# Neural-network predictions for materials that may not exist (not simulated directly)

Task: estimate the ML-r²SCAN+U shifted to the HSE06 gap result for CuCrV(PO4)2F2 (space group P-1).
Answer: refractive index at long wavelengths 1.9

Task: estimate the ML-r²SCAN shifted to the HSE06 gap result for CsLuW2O8 (space group C2/c, no. 15).
Answer: refractive index at long wavelengths 2.1

Task: estimate the ML-r²SCAN shifted to the HSE06 gap result for HgSb2O6 (space group Pbca, no. 61).
Answer: refractive index at long wavelengths 2.0

Q: What does ML-r²SCAN+rVV10 shifted to the HSE06 gap give for TlNdSe2 (space group R-3m, no. 166)?
A: The refractive index at long wavelengths is 2.7.